Approximate values: calculated results with some random noise added.

The short answer is that the approximate DFT (r2SCAN) energy of the lowest-lying structure found with net charge 0 and pair distance 2.52 Å, referenced to the closest pair for the Ge–Sn complex (Ge_C–Sn_C) in diamond (C) (remark: Ge_C–Sn_C(0) may not be converged) is -3.5 eV.
The short answer is that the approximate hybrid DFT (HSE06) transition level ε(+2/+1) measured down from the CBM for N on O's site next to N on O's site in monoclinic HfO2 (P21/c) is about 3.14 eV.
Note on v_Ti-mediated Ni_Ti diffusion in hcp Ti (P6_3/mmc): highest saddle-point energy for solute jumps with approximate DFT (r2SCAN) is about 0.37 eV.
The value we adopt for the approximate r2SCAN+rVV10 with HSE06 band edges conduction-band edge of Ca(OH)2 above that of Mo0.25W0.75S2 of a Ca(OH)2/W0.75Mo0.25S2 van der Waals heterostructure is 3.4 eV.
Note that the approximate r2SCAN with HSE06 band edges electron Schottky barrier for NiSb2/3C-SiC(110) (remark: this method failed its lab check) is 0.6 eV.
Next is the N–Si complex (N_O–Si_Sc) in bixbyite Sc2O3, where approximate hybrid DFT (HSE06) puts the transition level ε(+3/+2) measured down from the CBM at about 3.37 eV.
For a HfSe3/SnS2 van der Waals heterostructure (remark: this method failed a lab check: barrier for holes), the valence-band edge of SnS2 above that of HfSe3 expected from approximate r2SCAN+rVV10 with HSE06 band edges is -1.96 eV.
The value we adopt for the approximate hybrid DFT (HSE06) complex binding energy (isolated defects minus complex) for neutral defects of the La–F complex (La_Zr–F_i) in monoclinic ZrO2 (P2_1/c) (remark: the host may rearrange around La_Zr–F_i(0); the host may rearrange around F_i(0); F_i can rearrange into a lower defect) is 2.11 eV.
With exchange and correlation described by approximate DFT (r2SCAN), the ΔG_seg (bulk → GB) for Ru in Ti at 400 K is -0.73 eV.
In the case of the N–N complex (N_i–N_i) in 2H-AlN (remark: the host may rearrange around N_i–N_i(-4); N_i–N_i(-4) may not be converged), the transition level ε(-2/-4) measured from the VBM from approximate DFT (r2SCAN) is about 4.6 eV.
The approximate hybrid DFT (HSE06) prediction for the metastable transition level ε(0/-1) measured down from the CBM of B on Si's site next to B on Si's site in HfSiO4 (I41/amd) (remark: the host may rearrange around B_Si–B_Si(0)) is 5.59 eV.
When In0.625Al0.25Ga0.125P/AlAs on GaAs(001) is treated with approximate HSE06 with spin–orbit coupling, the conduction-band edge of AlAs above that of In0.625Al0.25Ga0.125P is about -0.2 eV.
For a system consisting of Pd migration by the interstitial mechanism in GeO2 (P3121, α-quartz, charge 0), the approximate hybrid DFT (HSE06) Em along [0 0 1] is about 0.7 eV.
